Values estimated by a neural network for real and hypothetical materials (not calculations)

compound	method	remark	modulus of elasticity in tension [GPa]
Co0.57Fe0.16B0.27 metallic glass	ML-r2SCAN meta-GGA	a learned potential made the glass; the modulus is about 15% above a fully relaxed glass's	197
a-Si0.19As0.16Te0.58Se0.07	ML-r2SCAN+rVV10	a learned potential made the glass	17.0
a-Sn0.73B0.17Zn0.1O1.815	ML-r2SCAN+rVV10	a learned potential made the glass	117
a-Sb0.73P0.14Te0.13	ML-r2SCAN+rVV10	a learned potential made the glass	30.6
W0.6Ni0.26Mo0.14 metallic glass	ML-r2SCAN meta-GGA	a learned potential made the glass; the modulus is about 15% above a fully relaxed glass's	201
amorphous Hf67Ti17Ga8Te8 oxide	ML-r2SCAN+rVV10	a learned potential made the glass	130
amorphous Zr55La45 oxide	ML-r2SCAN+rVV10	a learned potential made the glass	106
a-Ge0.1Sb0.18Te0.17Se0.55	ML-r2SCAN+rVV10	a learned potential made the glass	17.4
a-Ta0.76Ni0.16Nb0.04N0.04	ML-r2SCAN meta-GGA	a learned potential made the glass; the modulus is about 15% above a fully relaxed glass's	148
amorphous Ga39In37Si24 oxide	ML-r2SCAN+rVV10	a learned potential made the glass	96
a-Mg0.13Sb0.29Se0.58	ML-r2SCAN+rVV10	a learned potential made the glass	24.5
amorphous Hf66Pb17Nb17 oxide	ML-r2SCAN+rVV10	a learned potential made the glass	104
a-Ge0.46Se0.08S0.46	ML-r2SCAN+rVV10	a learned potential made the glass	30.0
a-B0.59Mg0.21Y0.2O1.395	ML-r2SCAN+rVV10	a learned potential made the glass	82
Co0.44Fe0.29Zr0.22Nb0.05 metallic glass	ML-r2SCAN meta-GGA	a learned potential made the glass; the modulus is about 15% above a fully relaxed glass's	125
amorphous Si53Ni47	ML-r2SCAN meta-GGA	a learned potential made the glass; the modulus is about 15% above a fully relaxed glass's	144
amorphous As16Hf14Se50Sb20	ML-r2SCAN+rVV10	a learned potential made the glass	26.5
amorphous B31Al27W22Mo20 oxide	ML-r2SCAN+rVV10	a learned potential made the glass	44.1
a-Nb0.09Ge0.81B0.1	ML-r2SCAN meta-GGA	a learned potential made the glass; the modulus is about 15% above a fully relaxed glass's	87
Ca0.58La0.3Zr0.12 metallic glass	ML-r2SCAN meta-GGA	a learned potential made the glass; the modulus is about 15% above a fully relaxed glass's	21.1
a-Si0.65Mg0.3Ca0.05O1.65	ML-r2SCAN+rVV10	a learned potential made the glass	80
amorphous Hf63Sr37 oxide	ML-r2SCAN+rVV10	a learned potential made the glass	98
a-Si0.59Ga0.35In0.06O1.795	ML-r2SCAN+rVV10	a learned potential made the glass	68
a-Ge0.13Sb0.28Te0.25Se0.34	ML-r2SCAN+rVV10	a learned potential made the glass	20.0